TiAsI (2L) | ML-r2SCAN+rVV10 (remark: this method failed a lab check) | work of separation: 0.307 J/m²